At the ML-HSE06 level, the sodium cadmium tin arsenide Na2CdSn2As4 (No. 115) shows a predicted band-gap energy of 0.07 eV. At the ML-r²SCAN+rVV10 with HSE06 band edges level, monolayer PtS2 contacted by Au(100) (remark: this method failed a lab check) shows an Ec − EF at the interface of 0.91 eV. At the ML-r²SCAN+rVV10 level, amorphous Se54As23Ge14La9 (remark: a learned potential made the glass) shows a mass density (ρ) of 4.68 g/cm3. According to ML-r²SCAN, the nickel ruthenium germanide Ni3RuGe2 (No. 26) has an ωp of 2.41 eV. According to ML-RPBE, the (100) surface of Li2RhAs (F-43m) has a ΔE_H (RPBE) of -0.28 eV. At the ML-HSE06 level, K2Na4GdTlCl12 (No. 225) shows a predicted band-gap energy of 3.79 eV. At the ML-r²SCAN+rVV10 with HSE06 band edges level, a cubic HoMg(110)/tetragonal CdZnTe2(100) [zincblende (110)] Schottky contact, coincidence cell 4 (remark: this method failed a lab check; 4f levels left out) shows an Ec − EF at the interface of 0.31 eV. At the ML-r²SCAN+rVV10 level, ZnSiAs2(100) (No. 11) (from the bulk band edges) shows an ionisation energy of 4.78 eV.